Properties predicted by machine learning for known or invented materials.

[ML-r2SCAN+rVV10 shifted to the HSE06 gap] UC10O2Br2H10Cl4 (P-1, no. 2): E_onset (direct absorption, α = 10/μm) = 4.59 eV
[ML-r2SCAN shifted to the HSE06 gap] Th2(GdO4)(PO4) (P2_1/c, no. 14): n∞ = 1.89